# Estimates from a network trained on simulations for known or invented materials

[ML-DFT-r2SCAN] rhombohedral HfTi3CrIr3Sb4 (R3m, #160): r2SCAN plasma frequency = 1.5 eV
[ML-DFT-r2SCAN] Y3F5 (P-4): G-modulus = 33 GPa
[ML-r2SCAN+rVV10] cubic Li(100)/hexagonal Zr5Al3C(10-10) interface (remark: this method failed a lab check): interfacial work of separation = 1.8 J/m2
[ML-r2SCAN with HSE06 band edges] NiSi2 on AlGaN2(0001) (remark: this method failed a lab check): n-type Schottky barrier = 1.4 eV
[ML-DFT-HSE06] AgVOF4 (P21/c), (112) surface, from the bulk band edges: valence band maximum below the vacuum level = 8.6 eV
[ML-DFT-r2SCAN] tetragonal BaSnF6 (I-4m2, #119) (remark: without LO-TO splitting): maximum zone-center phonon frequency (no LO-TO splitting) = 579 1/cm
[ML-r2SCAN+rVV10 with HSE06 band edges] orthorhombic RuB2(110)/tetragonal AlGaAs2(112) [zincblende (110)] interface, lattice match 2 (remark: this method failed a lab check): n-type Schottky barrier = 0.7 eV
[ML-HSE06, on the structure from r2SCAN] orthorhombic Ti2MoPb3O10 (Aem2, #39): electronic contribution to the relative permittivity at the HSE06 level = 5.6